{"compound": "K2Si3O7", "space_group": "P2_1/c", "method": "ML-r²SCAN shifted to the HSE06 gap", "lowest photon energy with direct absorption coefficient α_dir ≥ 10 μm⁻¹ [eV]": 8.35}
{"compound": "Bi3SiSe2", "space_group": "C2/c", "method": "ML-r²SCAN+rVV10", "first (lowest) plasmon energy [eV]": 15.0}